{"compound": "In₀.₂₈Ge₀.₂₅Ga₀.₂₃Sn₀.₂₄O₁.₇₄₅ glass", "method": "ML-r²SCAN+rVV10", "remark": "a learned potential made the glass", "E-modulus [GPa]": 105}
{"compound": "Zr2Ni on InGaAs2(110)", "method": "ML-r²SCAN", "specific interfacial energy [J/m^2]": -0.52}
{"compound": "B₅H₆O₃", "space_group": "P2₁/c, monoclinic", "method": "ML-r²SCAN+rVV10", "predicted band gap [eV]": 5.00}
{"compound": "BaIn₂Sn₉", "space_group": "R3̄m, rhombohedral", "method": "ML-r²SCAN", "heat of formation [eV per atom]": -0.06}
{"compound": "NiTiGeO₅", "space_group": "C2/c, monoclinic", "system": "(100) surface", "method": "ML-r²SCAN", "ionization energy [eV]": 6.89}
{"compound": "La₃RhP₂", "space_group": "Cmcm, orthorhombic", "method": "ML-r²SCAN+rVV10", "rigidity modulus [GPa]": 33.0}
{"compound": "single-layer phosphorene supported on TiSe₂", "method": "ML-r²SCAN+rVV10", "unrelaxed work of adhesion [J/m^2]": 0.29}
{"compound": "SrZn₄O₈", "space_group": "R3̄m, rhombohedral", "method": "ML-GW (G₀W₀@r²SCAN)", "predicted band gap [eV]": 2.84}
{"compound": "Zn₀.₇₁Al₀.₁₄Sn₀.₁Ge₀.₀₅O₁.₂₂ glass", "method": "ML-r²SCAN+rVV10", "remark": "a learned potential made the glass", "density (d) [g/cm^3]": 5.30}
{"compound": "NaIn₃Co₂Cu₂O₈", "space_group": "P2₁, monoclinic", "method": "ML-r²SCAN", "hole effective mass mp* [m0]": 5.0}
{"compound": "BaPd₂Se₄", "space_group": "P2₁/m, monoclinic", "system": "vacancy on the barium sublattice (VBa), in the growth environment that most promotes this defect", "method": "ML-r²SCAN+rVV10 with HSE06 band edges", "remark": "further charges may be stable", "defect formation energy E^f for a mid-gap Fermi level [eV]": 1.45}
{"compound": "PrScO₃(101)/MgAl₂O₄(100) junction", "method": "ML-r²SCAN+rVV10", "remark": "this method failed a lab check", "interfacial work of separation [J/m^2]": 2.97}
{"compound": "Sr5SnN4F2", "space_group": "Amm2", "method": "ML-r²SCAN", "average electron effective mass [m0]": 0.35}
{"compound": "AgHg₂InS₄", "space_group": "I4̄2m, tetragonal", "system": "(101) surface, from the bulk band edges", "method": "ML-r²SCAN", "ionization energy [eV]": 5.90}
{"compound": "CsMnTlCl₂F₄", "space_group": "P1̄, triclinic", "method": "ML-r²SCAN+rVV10", "hole effective mass mp* [m0]": 4.6}
{"compound": "Ti", "space_group": "P6₃/mmc, hexagonal", "system": "(0001) surface", "method": "ML-r²SCAN", "E_ads(N) from r2SCAN [eV]": -3.49}
{"compound": "Sn₀.₀₆₂₅Si₀.₉₃₇₅–Ge₀.₃₇₅Si₀.₆₂₅ heterointerface, pseudomorphic on Si(001)", "method": "ML-HSE06 with spin–orbit coupling", "remark": "this method failed a lab check", "valence band offset (Si₀.₉₃₇₅Sn₀.₀₆₂₅ relative to Si₀.₆₂₅Ge₀.₃₇₅) [eV]": -0.13}
{"compound": "TlCu2GePO7", "space_group": "I41/amd", "method": "ML-r²SCAN", "bulk modulus K [GPa]": 87}
{"compound": "Cs₃(BF₄)F₂", "space_group": "Cmc2₁, orthorhombic", "method": "ML-HSE06 with spin-orbit coupling where it matters, over all directions", "average electron effective mass [m0]": 0.51}
{"compound": "CaNaHf(AsO₄)₃", "space_group": "R3c, rhombohedral", "method": "ML-r²SCAN", "hole effective mass mp* [m0]": 4.6}
{"compound": "amorphous SiO₂/HfO₂ gate stack with 75% Be–25% W oxide dipole layer", "method": "ML-r²SCAN", "remark": "a learned potential made the glass; this method failed a lab check; the HfO2 is largely crystalline", "shift in threshold voltage [V]": 0.095}
{"compound": "Zr5Sc2As3Pd6Ru4", "space_group": "Fm-3m", "method": "ML-HSE", "predicted band gap [eV]": 0.00}
{"compound": "LaV₂O₆(IO₃)", "space_group": "Pbcm, orthorhombic", "method": "ML-r²SCAN", "heat of formation [eV per atom]": -2.26}
{"compound": "PH₄Na₂Tl₃Be₂BiAlF₁₄", "space_group": "P1, triclinic", "method": "ML-r²SCAN+rVV10", "bulk modulus K [GPa]": 28.7}
{"compound": "NbO(H₂PO₄)₂", "space_group": "P4/ncc, tetragonal", "method": "ML-HSE", "predicted band gap [eV]": 2.69}
{"compound": "Cs₂ZnBr₄", "space_group": "P2₁/c, monoclinic", "method": "ML-HSE", "predicted band gap [eV]": 5.13}
{"compound": "NdAlO3", "space_group": "P63cm", "method": "ML-HSE06, on the structure from r²SCAN", "high-frequency dielectric constant (HSE06)": 3.54}
{"compound": "Ge₁₇S₂₆Sb₅₇ glass", "method": "ML-r²SCAN with HSE06's shift", "remark": "a learned potential made the glass; this method failed a lab check", "predicted Tauc band gap [eV]": 0.30}
{"compound": "YI₃", "space_group": "Cmcm, orthorhombic", "method": "ML-r²SCAN+rVV10", "predicted band gap [eV]": 2.05}
{"compound": "B₁₆H₁₄O₄", "space_group": "C2, monoclinic", "method": "ML-r²SCAN+rVV10", "heat of formation [eV per atom]": -0.41}
{"compound": "FeAl₆(001)/AlInP₂(112) [zincblende (110)] junction", "method": "ML-r²SCAN+rVV10", "remark": "this method failed a lab check", "interfacial work of separation [J/m^2]": 1.43}
{"compound": "MoS₄", "space_group": "C2/c, monoclinic", "method": "ML-r²SCAN+rVV10", "remark": "without LO-TO splitting", "highest optical phonon frequency at Γ [1/cm]": 546}